Predictions of a model fitted to DFT for materials that may not exist (not calculations).

Calculations on amorphous Si-B-O-N (cation ratio Si:B = 69:31, N/(N+O) = 0.24) with ML-r2SCAN+rVV10 (remark: a learned potential made the glass) yield a mass density of 2.25 g cm⁻³.
Calculations on TiAl(101)/IrO2(100) with ML-r2SCAN+rVV10 (remark: this method failed a lab check) yield a work of interfacial separation per unit area of 5.62 J/m^2.
Calculations on the AlAs(001)/TiRh3 interface with ML-r2SCAN yield an interface energy per unit area of 0.35 J/m^2.
Calculations on Ga2LaMg2 (I4/mmm) with ML-r2SCAN yield a B0 of 60 GPa.
With ML-r2SCAN+rVV10, we obtain for C28H22Br4O4 (P-1) a B0 of 12.7 GPa.
Calculations on O2Sn(010) surface (Pbca) (from the bulk band edges) with ML-r2SCAN yield a valence band maximum below the vacuum level of 8.19 eV.
Calculations on amorphous Y–P (84 at.% Y and 16 at.% P) with ML-r2SCAN (remark: a learned potential made the glass) yield a mass density of 4.54 g cm⁻³.
With ML-r2SCAN+rVV10 with HSE06 band edges, we obtain for Cu(111)/K-terminated KMgF3(001) an n-type barrier height of 5.79 eV.
Calculations on ML phosphorene on an Ir(100) electrode with ML-r2SCAN+rVV10 with HSE06 band edges (remark: this method failed a lab check) yield an n-type barrier height of 0.28 eV.
With ML-r2SCAN, we obtain for amorphous Zr–Ti (56 at.% Zr and 44 at.% Ti) (remark: a learned potential made the glass) a mass density of 5.78 g cm⁻³.
Calculations on amorphous Pb62Ti38 oxide with ML-r2SCAN with HSE06's shift (remark: a learned potential made the glass; this method failed a lab check) yield a predicted Tauc gap of 3.30 eV.
Calculations on the InAlAs2(001)/NbCr2 interface with ML-r2SCAN yield an interface energy per unit area of 0.67 J/m^2.